Machine-learning estimates, not calculations

[ML-predicted HSE06] 3C-SiC (F-43m), first-neighbour pair formed by Ag substituting for C and a vacancy left by a missing C atom: fixed-charge binding energy for Ag_C(0) + v_C(+2) → Ag_C–v_C(+2) = 2.5 eV
[estimated HSE06] polar orthorhombic HfO2, nearest-neighbour configuration of a single Sr atom replacing Hf and the Lu_Hf substitutional defect: equilibrium binding energy at the host's own trapped hole's level = 0.01 eV
[estimated HSE06] diamond cubic Si (Fd-3m), Lu substituting for Si next to interstitial Cl (remark: shallow levels aren't counted): transition level above valence band (+2/+1) = 0.17 eV
[ML-HSE06] α-Al2O3 (R-3c), complex of the Be-on-Al substitution and Zr occupying one Al site at nearest-neighbour separation (remark: shallow levels aren't counted): +1/0 level, VBM-referenced = 0.75 eV
[estimated HSE06] hexagonal GaN, nearest-neighbor pair of an extra, interstitial Mn atom and a Ga_i interstitial: binding energy when E_F lies at mid-gap = -0.01 eV
[estimated r2SCAN] SiGe (F-43m), Al_i in charge state -1, ordered zinc-blende: diffusion barrier = 1.04 eV
[surrogate HSE06] β-Si3N4, Li occupying one Si site immediately neighbouring In on the Si sublattice (remark: shallow levels aren't counted): ε(-1/-2) above the valence band maximum = 1.56 eV